Surrogate-model predictions

Ce(001) on a ZrO₂(111) (baddeleyite structure) substrate was studied in ML-predicted r2SCAN+rVV10 (remark: this method failed a lab check: a work of adhesion's change between two substrates), where its ideal work of separation (W_sep) equals 1.81 J m⁻².